formula; symmetry; system; functional; remark; result
C₄CsKN₄Ni; P1; -; ML-r2SCAN with spin–orbit coupling; -; spin-orbit-induced spin splitting in the conduction band 0.1 meV
C₁₇H₁₇NO₄Zn; C2; point defect V_N; ML-r2SCAN+rVV10 with HSE06 band edges; further charges may be stable; (0/-) CTL below the CBM 1.52 eV